Approximate values from a learned model for known or invented materials

When Li on Mg's site in Mg2SiO4 (Fd-3m) is calculated with ML-HSE06 hybrid DFT (remark: further charges may be stable), the (0/1-) level relative to the valence band maximum is 0.9 eV.

We ran an ML model of the study of a defect (r²SCAN+rVV10, against HSE06's band edges) on a Cl substitutional on Se (Cl$_{Se}$) in trigonal hafnium diselenide (P-3m1, no. 164) (remark: further charges may be stable) and found that its E$_{form}$ (mid-gap Fermi level, growth conditions favoring the defect) is -0.3 eV.

When tetragonal Tl$_4$SnSe$_4$ (P-42$_1$c, no. 114) is calculated with ML-HSE06 hybrid DFT, the ε$_∞$ is 9.

When the (100) surface of Hg3ZnTe4 (P-43m) is calculated with an ML model of the study of adsorption in HSE06+D4 (starting from r²SCAN+rVV10's structures), the HSE06-D4 E$_{ad}$ of O is 2.2 eV.

We ran ML-r²SCAN+rVV10 on amorphous Si–Te–S (25 at.% Si, 52 at.% Te and 23 at.% S) (remark: a learned potential made the glass) and found that its elastic modulus is 15 GPa.

We ran ML-HSE06 with spin–orbit coupling on an Al$_{0.4375}$In$_{0.5625}$As/Ga$_{0.25}$Al$_{0.75}$As heterostructure, pseudomorphic on AlAs$_{0.4375}$Sb$_{0.5625}$(110) (remark: this method failed a lab check) and found that its valence band step from Al$_{0.75}$Ga$_{0.25}$As to In$_{0.5625}$Al$_{0.4375}$As is 0.0 eV.

We ran an ML model of the study of a defect (r²SCAN+rVV10, against HSE06's band edges) on Cu in an interstitial position (Cu$_{i}$) in monoclinic Hg$_2$CdTe$_3$ (Cc, no. 9) (remark: further charges may be stable) and found that its E$_{form}$ (mid-gap Fermi level, growth conditions favoring the defect) is 0.5 eV.

When the fcc Pd (110)/C-type Dy$_2$O$_3$ (110) interface is calculated with ML-r²SCAN+rVV10 with HSE06 band edges (remark: this method failed a lab check; 4f levels left out), the barrier height Φ$_{Bn}$ is 2.6 eV.

We ran ML-r2SCAN meta-GGA on the (10-10) surface of Mg8CdN6 (P63/mcm) (from the bulk band edges) and found that its ionization potential (IP) is 4.2 eV.

We ran ML-r²SCAN+rVV10 on the AgGaP$_2$Se$_6$ bilayer (remark: this method failed a lab check) and found that its work of adhesion is 0.27 J m-2.

We ran ML-r2SCAN meta-GGA on amorphous Si64Ti30Sc6 oxide (remark: a learned potential made the glass) and found that its energy of formation (E$_{form}$) is -3.0 eV per atom.

When amorphous Fe74B15W5Co6 is calculated with ML-r2SCAN meta-GGA (remark: a learned potential made the glass), the mass density is 8.4 g/cm^3.